Machine-learning estimates, not calculations

| crystal | theory | remark | result |
|---|---|---|---|
| ZrSiO4(100) with a CuAu(101) overlayer | estimated r²SCAN+rVV10 | this method failed a lab check: a work of adhesion's change between two substrates | reversible work per unit area to separate the interface into two free surfaces 0.75 J m⁻² |
| cubic ZnSe(111)A/orthorhombic BaH2(001) stack | estimated r²SCAN+rVV10 | - | work per unit area to separate the interface into two free surfaces 1.09 J m⁻² |
| cubic TaC(100)/tetragonal Ba2ZnN2(001) stack | estimated r²SCAN+rVV10 | this method failed a lab check: work of separation | work per unit area to separate the interface into two free surfaces 1.07 J m⁻² |
| orthorhombic ZrPtGe(001)/hexagonal Ti2AlC(0001) stack | estimated r²SCAN+rVV10 | - | work per unit area to separate the interface into two free surfaces 4.34 J m⁻² |
| Fd-3m YIr2(110) on I-42d CuAlS2(110) | estimated r²SCAN+rVV10 | this method failed a lab check: work of separation | work per unit area to separate the interface into two free surfaces 2.1 J m⁻² |
| C49-structured TiSi2(010) with a CuZn(110) overlayer | estimated r²SCAN+rVV10 | this method has passed no lab check, and failed one on pairs that react | reversible work per unit area to separate the interface into two free surfaces 3.25 J m⁻² |
| cubic SrF2(110)/orthorhombic BaZnF4(010) stack | estimated r²SCAN+rVV10 | - | work per unit area to separate the interface into two free surfaces 1.13 J m⁻² |
| monoclinic Hf2Te(100)/trigonal Cs2PtC2(11-20) stack | estimated r²SCAN+rVV10 | this method failed a lab check: work of separation | work per unit area to separate the interface into two free surfaces 1.38 J m⁻² |
| Pnma Cr3C(011) on Fd-3m LuIr2(100) | estimated r²SCAN+rVV10 | - | work per unit area to separate the interface into two free surfaces 4.55 J m⁻² |
| hexagonal HfB2(0001)/hexagonal AuSn(0001) stack | estimated r²SCAN+rVV10 | - | work per unit area to separate the interface into two free surfaces 3.38 J m⁻² |
| cubic NbC(100)/tetragonal Hf2Si(101) stack | estimated r²SCAN+rVV10 | - | work per unit area to separate the interface into two free surfaces 3.17 J m⁻² |
| orthorhombic CaTi2O4(001)/cubic TbTe(100) stack | estimated r²SCAN+rVV10 | - | work per unit area to separate the interface into two free surfaces 1.06 J m⁻² |
| Pm-3m YMg(111) on Pn-3m SiC2N4(111) | estimated r²SCAN+rVV10 | this method failed a lab check: work of separation | work per unit area to separate the interface into two free surfaces 1.84 J m⁻² |
| hexagonal MoSe2(0001)/rhombohedral La4Ti3O12(0001) stack | estimated r²SCAN+rVV10 | - | work per unit area to separate the interface into two free surfaces 0.45 J m⁻² |
| Pm-3m YAg(110) on I4/mcm CoSn2(101) | estimated r²SCAN+rVV10 | - | work per unit area to separate the interface into two free surfaces 2.14 J m⁻² |
| cubic YbPd(110)/cubic Co(100) stack | estimated r²SCAN+rVV10 | - | work per unit area to separate the interface into two free surfaces 2.68 J m⁻² |